Rough figures, taken from calculations and perturbed at random

- monoclinic HfO2 (P21/c, no. 14), titanium–hydrogen complex (Ti_Hf–H_i): approximate HSE06 transition level above valence band (0/-2) 4.32 eV